Values estimated by a neural network (not first-principles results)

- Yb₂NiRuO₆ [No. 12]: ML-r2SCAN+U zero-point energy (ZPE) 60 meV/atom